compound  symmetry  method  electronic part of the relative permittivity (εel)
Li3Tl6GaSe6  C2  ML-r2SCAN and r2SCAN+rVV10  8.4